Estimates from a network trained on simulations for known or invented materials (not first-principles results):

Si5Ni18Sn4 in Imm2 by ML-DFT-PBEsol → bulk resistivity at room temperature 32.8 μΩ-cm
Cu7SiPd4Pt6 in Cm by ML-DFT-r2SCAN → bulk modulus 203 GPa
Mn2CuAgSnPd9Pt in C2/m by ML-DFT-r2SCAN → formation energy -0.32 eV per atom
film of CoAl(110) on PbF2(110) by ML-r²SCAN+rVV10 (remark: this method failed a lab check) → interfacial work of separation 0.78 J/m²
Ag2Ge5Te6PbSe2 in Cmc21, Te antisite on the Ge site, in the growth that favours it most by ML-r²SCAN+rVV10 with HSE06 band edges (remark: further charges may be stable) → E_form (E_F at midgap) 1.11 eV
Sr5Si3C in P63/mcm, (11-22) surface plane by ML-DFT-r2SCAN → work function Φ 2.63 eV
Sc8Tc in C2/m, (10-1) surface plane by ML-DFT-r2SCAN → work function Φ 3.12 eV
P4/nmm NdOBr(001) on Fd-3m Si(110) by ML-r²SCAN+rVV10 with HSE06 band edges (remark: 4f levels left out) → VBO (NdOBr − Si) -2.48 eV
Y4AsTe3 in Cmmm by ML-DFT-r2SCAN → predicted VBM–CBM gap 0.00 eV
amorphous AlZrNbTiOx (Al:Zr:Nb:Ti = 54:31:8:7) by ML-r²SCAN with HSE06's shift (remark: a learned potential made the glass; this method failed a lab check) → predicted optical gap E_opt from Tauc extrapolation 4.43 eV
MoB on a SiGe(001) substrate by ML-r²SCAN with HSE06 band edges (remark: this method failed a lab check) → Schottky barrier height for electrons 0.74 eV
Sr2GdTlPd2 in C2/c by ML-r²SCAN+rVV10 → rigidity modulus 19.3 GPa